Machine-learning estimates, not calculations

estimated r2SCAN+rVV10 run on orthorhombic barium germanate (001) covered by hexagonal magnesium (10-11) (remark: this method failed a lab check: work of separation) finished: ideal work of separation = 0.81 J/m2